silver hexafluorotitanate (P4₂/mnm)
functional: ML-r²SCAN shifted to the HSE06 gap
onset of direct absorption at 1 per μm: 4.16 eV